# Values estimated by a neural network for real and hypothetical materials (not simulated directly)

compound & symmetry & method & remark & maximum zone-center phonon frequency (no LO-TO splitting) [cm^-1] \\
\hline
orthorhombic Nb2Zn6Ga6Pd3Se23 & Immm & ML-r2SCAN+rVV10 & without LO-TO splitting & 292 \\
tetragonal InGa3As4Se4 & P4mm & ML-r2SCAN+rVV10 & without LO-TO splitting & 302 \\
triclinic H14C7Se7S2 & P1 & ML-r2SCAN+rVV10 & without LO-TO splitting & 3315 \\
orthorhombic CaZr5O11 & Cmcm & ML-r2SCAN+U & without LO-TO splitting & 800 \\